Estimates for ideal, clean interfaces

At the ML-predicted r²SCAN+rVV10 level, a tetragonal HfSiS(001)/fcc Al(111) stack shows an interface separation energy of 0.6 J/m^2.
At the ML-predicted r²SCAN+rVV10 level, a β′-NbRu(110)/rock-salt NdTe(100) stack shows an interface separation energy of 2.3 J/m^2.
At the ML-predicted r²SCAN+rVV10 level, a Cu3Au-type PaIr3(110)/cubic SrTl(110) stack shows an interface separation energy of 3.4 J/m^2.
At the ML-predicted r²SCAN+rVV10 level, I41/amd YSi2(001) on Pm-3n Nb3Te(100) shows an interface separation energy of 3 J/m^2.
According to ML-predicted r²SCAN+rVV10, an orthorhombic LaGaO3(001)/rhombohedral BiFeO3(11-20) stack has an interface separation energy of 2.9 J/m^2.
According to ML-predicted r²SCAN+rVV10, a cubic Si(100)/cubic CeO2(111) stack has an interface separation energy of 1.9 J/m^2.
According to ML-predicted r²SCAN+rVV10, P213 RuSi(110) on R-3m RbLaSe2(10-14) has an interface separation energy of 0.9 J/m^2.
According to ML-predicted r²SCAN+rVV10, a hexagonal SrIn2P2(0001)/rhombohedral RbLaO2(0001) stack has an interface separation energy of 0.4 J/m^2.
At the ML-predicted r²SCAN+rVV10 level, a bcc W(110)/orthorhombic Au2O3(110) stack (remark: this method failed a lab check: work of separation) shows an interface separation energy of 5.9 J/m^2.
At the ML-predicted r²SCAN+rVV10 level, a hexagonal LaSeF(0001)/cubic GaSb(111)A stack shows an interface separation energy of 0.9 J/m^2.
According to ML-predicted r²SCAN+rVV10, an α-MoB(001)/cubic PbTiO3(110) stack (remark: this method failed a lab check: work of separation) has an interface separation energy of 1.7 J/m^2.
According to ML-predicted r²SCAN+rVV10, Fm-3m NdSb(100) on I4/mcm Ni2B(101) has an interface separation energy of 2.5 J/m^2.